# Surrogate-model predictions for real and hypothetical materials

1. a-Mg0.49Al0.31Si0.12W0.08Ox: ML-DFT-r2SCAN (remark: a learned potential made the glass) ΔEf -2.90 eV atom⁻¹
2. amorphous Sb22As38Se40: ML-r2SCAN+D3 (remark: a learned potential made the glass) ΔEf -0.03 eV atom⁻¹